ML-r²SCAN predicts that CaRh₂Si (I4₁/amd, tetragonal) has a plasma frequency of 3.1 eV.